A fitted model's guesses for real and hypothetical materials (not simulated directly)

Formula	Theory	Grain boundary segregation free energy [eV]
Y solute in Ru at 900 K	ML-DFT (r2SCAN)	-1.1
N in Co at 450 K	ML-DFT (r2SCAN)	-0.7
Ta in Au at 400 K	ML-DFT (r2SCAN)	-0.2
Hg solute in Rh at 550 K	ML-DFT (r2SCAN)	-0.7
Tl solute in Ru at 600 K	ML-DFT (r2SCAN)	-1.0
Ba solute in Ti at 900 K	ML-DFT (r2SCAN)	-0.6
In solute in Al at 800 K	ML-DFT (r2SCAN)	-0.5
H solute in Cu at 900 K	ML-DFT (r2SCAN)	-0.2
O solute in Cu at 750 K	ML-DFT (r2SCAN)	-0.8
Cd solute in Ti at 550 K	ML-DFT (r2SCAN)	-0.3
Ni solute in Ti at 450 K	ML-DFT (r2SCAN)	-0.6
Nb solute in Ru at 700 K	ML-DFT (r2SCAN)	-0.3
Al solute in W at 500 K	ML-DFT (r2SCAN)	-0.6
F solute in Ti at 600 K	ML-DFT (r2SCAN)	-0.2
F solute in Ag at 750 K	ML-DFT (r2SCAN)	-0.6
Fe solute in Cu at 600 K	ML-DFT (r2SCAN)	-0.1
O solute in Ru at 800 K	ML-DFT (r2SCAN)	-1.4
Hf solute in Pt at 700 K	ML-DFT (r2SCAN)	0.0
H in Au at 550 K	ML-DFT (r2SCAN)	-0.1
Ga solute in Au at 600 K	ML-DFT (r2SCAN)	-0.3
S solute in Al at 550 K	ML-DFT (r2SCAN)	-1.1
Rh solute in Cu at 700 K	ML-DFT (r2SCAN)	-0.1
Cr in Co at 500 K	ML-DFT (r2SCAN)	-0.2
O solute in Ta at 600 K	ML-DFT (r2SCAN)	-1.4